Approximate values from a learned model for possibly hypothetical materials (not first-principles results):

ML-r2SCAN+rVV10 run on Lu(OH)₂Cl (No. 62), temperature: 300 K finished: mode-heat-capacity-weighted average anharmonic linewidth as a percentage of frequency = 3.8